V-Mn-Ag compound V5Mn4Ag [No. 123]; ML-r2SCAN; shear modulus 64 GPa
La2NiPtC [P4mm]; ML-r2SCAN; shear modulus 33.9 GPa
SrCuCrS3 (strontium copper chromium sulfide) [No. 63]; ML-r2SCAN; shear modulus 40.5 GPa
gadolinium disulfide (GdS2) [No. 14]; ML-r2SCAN; shear modulus 46.1 GPa